# Output of a DFT surrogate for possibly hypothetical materials

With ML-r²SCAN, we obtain for Sr₂ScPd₄Si₃ (No. 115) an estimated band gap with SOC of 0.01 eV.

With ML-r²SCAN, we obtain for CaAgGa2 (Cmcm) an estimated band gap with SOC of 0.00 eV.

Calculations on Rb2TiBr6 (Fm-3m) with ML-HSE yield an estimated band gap with SOC of 2.50 eV.

With ML-HSE, we obtain for Ti6Cr10PbW4O56 (C2/c) an estimated band gap with SOC of 3.03 eV.